# Values estimated by a neural network for materials that may not exist (not simulated directly)

With ML-HSE06, we obtain for an Al substitutional on Zn in Zn2ZrO4 (Pnma) (remark: further charges may be stable) a transition level above valence band (+1/0) of 4.19 eV. With ML-HSE06, we obtain for F on O's site in CdMgO2 (Pna21) (remark: further charges may be stable) a transition level above valence band (+1/0) of 2.72 eV. With ML-r2SCAN with HSE06 band edges, we obtain for a Mg substitutional on Na in Na3InO3 (I-43m) (remark: further charges may be stable) a transition level above valence band (+1/0) of 2.97 eV. Calculations on a N-site vacancy in ZnFe2GeN4 (I212121) with ML-DD-RSH-CAM (remark: further charges may be stable) yield a transition level above valence band (+1/0) of 1.79 eV. With ML-r2SCAN with HSE06 band edges, we obtain for a Li substitutional on Mg in MgHfN2 (I41/amd) (remark: further charges may be stable) a transition level above valence band (+1/0) of 0.01 eV. Calculations on an In substitutional on Zn in Ba3Zn2O5 (Pbcn) with ML-r2SCAN with HSE06 band edges (remark: further charges may be stable) yield a transition level above valence band (+1/0) of 3.23 eV. With ML-DD-RSH-CAM, we obtain for an O-site vacancy in GdSc3PdS2O13 (Amm2) (remark: further charges may be stable) a transition level above valence band (+1/0) of 2.44 eV. Calculations on H in an interstitial position in K3FeAs2 (Ibam) with ML-r2SCAN+rVV10 with HSE06 band edges (remark: further charges may be stable) yield a transition level above valence band (+1/0) of 0.55 eV. With ML-HSE06, we obtain for the F self-interstitial in SrMgZn2F8 (Cmmm) (remark: further charges may be stable) a transition level above valence band (+1/0) of 0.36 eV. Calculations on an O-site vacancy in Ba2SnO4 (Pbam) with ML-r2SCAN with HSE06 band edges (remark: further charges may be stable) yield a transition level above valence band (+1/0) of 2.89 eV. With ML-HSE06, we obtain for a Mo substitutional on vanadium in RbCu2VS4 (Ama2) (remark: further charges may be stable) a transition level above valence band (+1/0) of 1.14 eV. With ML-r2SCAN with HSE06 band edges, we obtain for a Sb substitutional on Si in thortveitite-type In2Si2O7 (remark: further charges may be stable) a transition level above valence band (+1/0) of 3.91 eV. Calculations on a Hf substitutional on Ca in cubic double perovskite Sr2CaWO6 with ML-r2SCAN with HSE06 band edges (remark: further charges may be stable) yield a transition level above valence band (+1/0) of 4.10 eV. With ML-r2SCAN with HSE06 band edges, we obtain for a Sb-site vacancy in NbSbO5 (P-1) (remark: further charges may be stable) a transition level above valence band (+1/0) of 1.51 eV. With ML-DD-RSH-CAM, we obtain for a F substitutional on S in RbLi3S2 (C2/m) (remark: further charges may be stable) a transition level above valence band (+1/0) of 4.37 eV. With ML-HSE06, we obtain for Sc in an interstitial position in AgCuZnSnTe4 (I-4) (remark: further charges may be stable) a transition level above valence band (+1/0) of 0.43 eV. Calculations on F on Te's site in Ge4Bi6Te2Se11 (Cc) with ML-DD-RSH-CAM (remark: further charges may be stable) yield a transition level above valence band (+1/0) of 0.84 eV. With ML-r2SCAN with HSE06 band edges, we obtain for a B substitutional on O in InGa7O12 (P-1) (remark: further charges may be stable) a transition level above valence band (+1/0) of 3.12 eV. Calculations on Sr on Al's site in PKU-5 (Al4B6O15) with ML-r2SCAN with HSE06 band edges (remark: further charges may be stable) yield a transition level above valence band (+1/0) of 0.95 eV. Calculations on a N-site vacancy in GaP3N6 (P21/c) with ML-HSE06 (remark: further charges may be stable) yield a transition level above valence band (+1/0) of 2.51 eV. With ML-r2SCAN with HSE06 band edges, we obtain for the Al self-interstitial in Lu3AlO6 (Cmc21) (remark: further charges may be stable) a transition level above valence band (+1/0) of 5.26 eV. Calculations on the Cs self-interstitial in CsAgTe (R-3) with ML-r2SCAN+rVV10 with HSE06 band edges (remark: further charges may be stable) yield a transition level above valence band (+1/0) of 1.82 eV. With ML-r2SCAN+rVV10 with HSE06 band edges, we obtain for an Y substitutional on Cd in KCdSb (P4/nmm) (remark: further charges may be stable) a transition level above valence band (+1/0) of 0.33 eV. Calculations on Zr on Y's site in AgSr2YO4 (I-42m) with ML-HSE06 (remark: further charges may be stable) yield a transition level above valence band (+1/0) of 3.04 eV.